Surrogate-model predictions

ML-predicted HSE06 predicts that the Si_Zn-Ta_Ga complex in crystalline InGaZnO4, with Ga and Zn ordered in rows (remark: shallow levels aren't counted) has a E(+4/+2) − E_VBM of 2.87 eV.

ML-estimated HSE06 gives the Ta_Hf-Cu_i pair in monoclinic HfO2 (P21/c) (remark: shallow levels aren't counted) a ε(-1/-2) − E_V of 5.43 eV.

surrogate HSE06 predicts that the Cl_i defect and an extra Ni atom between lattice sites on neighbouring sites in cubic In2O3 (remark: shallow levels aren't counted) has a transition level above valence band (+2/+1) of 2 eV.

ML-estimated HSE06 predicts that Si on C's site next to interstitial Li in 4H-SiC (remark: shallow levels aren't counted) has a ε(+1/-1) referenced to the valence band edge of 3.02 eV.